Neural-network predictions for known or invented materials.

1. Cu3Hg2SeS4 (space group I-4m2), vacancy-mediated Cu self-diffusion, ion charge: 2, path: the easiest: ML-HSE06 on a learned potential's paths activation barrier for hopping 0.78 eV
2. Zr2Ti3C3 (zirconium titanium carbide) (space group Immm): ML-r2SCAN modulus of elasticity in shear 112 GPa
3. 1L platinum disulfide supported on vanadium nitride (100): ML-r2SCAN+rVV10 W_ad (unrelaxed) 0.95 J m-2
4. Pt3V2S8 (platinum vanadium sulfide) (space group Pbam): ML-r2SCAN estimated bandgap 0.42 eV
5. In0.25Al0.75Sb/In0.3125Ga0.6875As0.0625Sb0.9375 on InAs(110): ML-HSE06 + spin-orbit coupling (remark: this method failed a lab check) valence band step from In0.3125Ga0.6875As0.0625Sb0.9375 to In0.25Al0.75Sb -0.29 eV
6. KHF2 (space group I4/mcm), Cu at an interstitial site: ML-r2SCAN with HSE06 band edges (remark: further charges may be stable) (0/−) defect level above the top of the valence band 7.70 eV
7. Ga2In8Cd2Te7P8 (space group R3m): ML-r2SCAN isotope-pure κ_ph at T = 300 K, averaged over directions (BTE, r2SCAN) 4.5 W/(m K)
8. WZnNF5 (space group P4): ML-HSE06 estimated bandgap 4.25 eV
9. Rb2Y2Cd7Te10S (space group Cc): ML-r2SCAN+rVV10 electron effective mass m* 0.265 m_0
10. intermetallic RhAu2Zn6 (space group C2/m): ML-r2SCAN heat of formation -0.25 eV/atom
11. intermetallic Zr3Zn7Co15Mo7 (space group R3m): ML-r2SCAN modulus of elasticity in shear 78 GPa
12. KNb0.5Sb0.5O3/K0.5Ag0.5Ta0.5Sb0.5O3 heterojunction, pseudomorphic on GdScO3(001): an ML model of a dielectric-dependent hybrid + spin-orbit coupling (remark: this method failed a lab check) valence band step from K0.5Ag0.5Ta0.5Sb0.5O3 to KNb0.5Sb0.5O3 -0.31 eV